Surrogate-model predictions (not calculations).

With ML-HSE06 hybrid DFT, we obtain for amorphous Ge21Si10As7Se22Te40 (remark: a learned potential made the glass) a predicted gap without tail states of 1.60 eV.

With ML-r2SCAN+D3, we obtain for a-Si₁₃Ga₁₂Se₇₅ (remark: a learned potential made the glass) a predicted gap without tail states of 1.59 eV.

With ML-HSE06 hybrid DFT, we obtain for a-Ge₂₄Ga₅S₄₁Te₃₀ (remark: a learned potential made the glass) a predicted gap without tail states of 1.84 eV.

Calculations on a-As₂₃Ge₉Se₆₈ with ML-HSE06 hybrid DFT (remark: a learned potential made the glass) yield a predicted gap without tail states of 2.30 eV.

With ML-r2SCAN meta-GGA, we obtain for a-Y₀.₅₄Si₀.₄₆O₁.₄₅₉N₀.₁₈ (remark: a learned potential made the glass) a predicted gap with tail states of 3.93 eV.

Calculations on a-Si₀.₉₂La₀.₀₈O₁.₄₅N₀.₃₄ with ML-HSE06 hybrid DFT (remark: a learned potential made the glass) yield a predicted gap with tail states of 4.72 eV.

Calculations on a-As₂₁Sb₁₄S₂₄Te₄₁ with ML-r2SCAN+D3 (remark: a learned potential made the glass) yield a predicted gap without tail states of 1.19 eV.

Calculations on amorphous 60Al₂O₃-24SrO-16SiO₂ (mol%) with ML-HSE06 hybrid DFT (remark: a learned potential made the glass) yield a predicted gap with tail states of 5.19 eV.